Estimated by a model fitted to DFT

surrogate r2SCAN run on SiC, Cd_C + V_C complex carrying total charge -4, 4H finished: hopping barrier for long-range diffusion = 4.2 eV
surrogate r2SCAN run on SnO2 (space group P42/mnm), antimony migration by the interstitial mechanism, rutile, charge +1 finished: long-range migration barrier = 0.75 eV
ML-predicted r2SCAN run on ZrSiO4 (space group I41/amd), Ca migration by the interstitial mechanism, zircon-type, charge +2 finished: migration barrier = 0.27 eV
ML-HSE06 run on ZnO (space group P63mc), Fe_i(+2), wurtzite finished: migration barrier = 0.8 eV
surrogate r2SCAN run on CoSi2 (space group Fm-3m), La substituting Co and migrating via a Co vacancy, fluorite-type finished: energy barrier for diffusion (excluding formation) = 2.78 eV
surrogate r2SCAN run on ZrN (space group Fm-3m), Sr_N–V_N complex, rock-salt finished: energy barrier for diffusion (excluding formation) = 3.59 eV
ML-predicted r2SCAN run on BAs (space group F-43m), Ni migration by the interstitial mechanism, zinc-blende, charge +1 finished: rate-limiting migration barrier = 1.14 eV
estimated r2SCAN run on TiSi2 (space group Fddd), O interstitial, C54 finished: migration barrier = 0.97 eV
ML-HSE06 run on rutile GeO2, +3 state of the interstitial Sb atom finished: migration barrier = 1.65 eV
estimated r2SCAN run on SiO2 (space group P3221), I_O–V_O complex with charge +1, α-quartz finished: kinetic barrier to long-range diffusion = 4.37 eV
estimated r2SCAN run on AlAs (space group F-43m), Re_Al–V_Al complex [-4], zinc-blende finished: migration enthalpy = 2.09 eV
ML-r2SCAN run on ZnSe (space group F-43m), S on Se moving with a neighbouring V_Se with charge 0, zinc-blende finished: energy barrier for diffusion (excluding formation) = 2.22 eV